## Au3Pt2Pd5Cu4Mn4 (P4/mmm)
ML-r2SCAN results
fraction of incident sunlight absorbed by an opaque specimen: 36.9 %